Crystal; Space group; Method; Remark; Result
amorphous La75W25 oxide; -; ML-r2SCAN+rVV10; a learned potential made the glass; density 6.47 g cm⁻³
interface between CoSn2 and diamond(110); -; ML-r2SCAN; -; γ_int 3.98 J m⁻²
97SiO2-3TiO2 glass (mol%); -; an ML model of a learned potential; -; density 2.16 g cm⁻³
Ge61In13Te26 glass; -; ML-r2SCAN+rVV10; a learned potential made the glass; formation energy 0.05 eV/atom
W3Os/HfSiO4 interface, with 4.5 O/nm² at the interface; -; ML-r2SCAN; "a learned potential made the glass; this method failed a lab check"; effective metal work function 4.76 eV
(1 0 0) SnO surface; Pbcm, orthorhombic; ML-r2SCAN; -; ΔE_H* (r2SCAN) 1.27 eV
NiBe2Te3; Cc, monoclinic; ML-r2SCAN; -; Tr(κ_L)/3 of the isotopically pure material at 300 K (BTE, r2SCAN functional) 17.5 W/m-K
amorphous Fe85La12Al3 oxynitride with 35% N; -; ML-r2SCAN+rVV10; a learned potential made the glass; Young's modulus E 106 GPa